trigonal Mo2TiGe2 [P-31m, No. 162]
functional: ML-r2SCAN, quasi-harmonic to first order
mean linear thermal expansion at 300 K by r2SCAN: 8.8 10⁻⁶/K

tetragonal Pd12Ga27Mn15Ti2Mg3 [I-42m, No. 121]
functional: ML-r²SCAN
mean linear thermal expansion at 300 K: 14.9 ppm/K